Surrogate-model predictions

hexagonal Co (0001)/trigonal PbSb2O6 (11-20) | surrogate r2SCAN+rVV10 (remark: this method failed a lab check: work of separation) | ideal work of separation (W_sep): 2.31 J/m2
cubic V (111)/tetragonal HfO2 (101) | surrogate r2SCAN+rVV10 (remark: this method failed a lab check: work of separation) | ideal work of separation (W_sep): 2.35 J/m2
cubic ZnGa2O4 (100)/hexagonal AgAlO2 (10-10) | surrogate r2SCAN+rVV10 | ideal work of separation (W_sep): 0.96 J/m2
cubic BaSnO3 (100)/rhombohedral RbErS2 (0001) | surrogate r2SCAN+rVV10 | ideal work of separation (W_sep): 0.53 J/m2
tetragonal V8N (100)/orthorhombic PtGe2 (101) | surrogate r2SCAN+rVV10 | ideal work of separation (W_sep): 4.02 J/m2
P63/mmc PtSn(10-11) on Pnma SrZnO2(100) | surrogate r2SCAN+rVV10 (remark: this method failed a lab check: work of separation) | ideal work of separation (W_sep): 1.09 J/m2
Ir(001) on SrSnO3(001) (orthorhombic perovskite structure) | surrogate r2SCAN+rVV10 (remark: this method failed a lab check: a work of adhesion's change between two substrates) | separation work: 2.55 J/m2
cubic HfN (100)/cubic Pd13Te3 (100) | surrogate r2SCAN+rVV10 | ideal work of separation (W_sep): 3.21 J/m2